* Pb(001) on CoSi(110) (FeSi structure): ML-r²SCAN+rVV10 (remark: this method failed a lab check) work of separation 1.26 J/m²
* Al3Sc(111)/Li3PO4(010) interface: ML-r²SCAN+rVV10 (remark: this method failed a lab check) work of separation 0.52 J/m²
* Sn(100) on MgGa2O4(001) (spinel structure): ML-r²SCAN+rVV10 (remark: this method failed a lab check) work of separation 0.46 J/m²
* Ti(0001)/TiSi(110) interface: ML-r²SCAN+rVV10 (remark: this method failed a lab check) work of separation 3.77 J/m²
* AgMg(110)/Ta3N5(011) interface: ML-r²SCAN+rVV10 (remark: this method failed a lab check) work of separation 1.26 J/m²
* CuAu(101)/baddeleyite-type ZrO2(111) interface: ML-r²SCAN+rVV10 (remark: this method failed a lab check) work of separation 0.85 J/m²
* Hf(0001)/HfC(001) interface: ML-r²SCAN+rVV10 (remark: this method failed a lab check) work of separation 3.22 J/m²
* Sc(0001) on ZnO(10−10) (wurtzite structure): ML-r²SCAN+rVV10 (remark: this method failed a lab check) work of separation 3.16 J/m²
* Ti(0001)/V-terminated V2AlC(0001) interface: ML-r²SCAN+rVV10 (remark: this method failed a lab check) work of separation 4.88 J/m²
* Tl(0001)/RuO2(110) interface: ML-r²SCAN+rVV10 (remark: this method failed a lab check) work of separation 1.50 J/m²
* Y(0001)/CaMoO4(001) interface: ML-r²SCAN+rVV10 (remark: this method failed a lab check) work of separation 2.77 J/m²
* Au(111)/WB(110) interface: ML-r²SCAN+rVV10 (remark: this method failed a lab check) work of separation 2.46 J/m²
* Sn(100) on YOF(0001) (rhombohedral oxyfluoride structure): ML-r²SCAN+rVV10 (remark: this method failed a lab check) work of separation 0.31 J/m²
* Ga(010)/Ta2C(0001) interface: ML-r²SCAN+rVV10 (remark: this method failed a lab check) work of separation 3.71 J/m²
* AgMg(110)/Sr-terminated SrVO3(001) interface: ML-r²SCAN+rVV10 (remark: this method failed a lab check) work of separation 0.88 J/m²
* Pd(111)/W2C(101) interface: ML-r²SCAN+rVV10 (remark: this method failed a lab check) work of separation 4.17 J/m²
* Ag(111)/W-terminated W2B(001) interface: ML-r²SCAN+rVV10 (remark: this method failed a lab check) work of separation 3.18 J/m²
* Fe(110)/YSi(010) interface: ML-r²SCAN+rVV10 (remark: this method failed a lab check) work of separation 2.71 J/m²
* Au(111)/CaF2(111) interface: ML-r²SCAN+rVV10 (remark: this method failed a lab check) work of separation 0.41 J/m²
* In(101)/Pt2Si(112) interface: ML-r²SCAN+rVV10 (remark: this method failed a lab check) work of separation 2.07 J/m²
* Pt(111) on MgO(001) (rock salt structure): ML-r²SCAN+rVV10 (remark: this method failed a lab check) work of separation 0.99 J/m²
* Ru(0001)/KBr(110) interface: ML-r²SCAN+rVV10 (remark: this method failed a lab check) work of separation 0.58 J/m²
* NiAl(110)/LiTaO3(10−10) interface: ML-r²SCAN+rVV10 (remark: this method failed a lab check) work of separation 1.04 J/m²
* Ru(0001) on V2C(110) (ζ-Fe2N structure): ML-r²SCAN+rVV10 (remark: this method failed a lab check) work of separation 4.85 J/m²